Surrogate-model predictions

[surrogate DFT-HSE06] monoclinic ordered Hf0.5Zr0.5O2 (Pc, No. 7), Sr–B complex (Sr_Hf–B_Hf), ordered alloy: association energy for B_Hf^-1 + Sr_Hf^-2 ⇌ (B_Hf–Sr_Hf)^-3 (energy cost of separating the pair) = 0.52 eV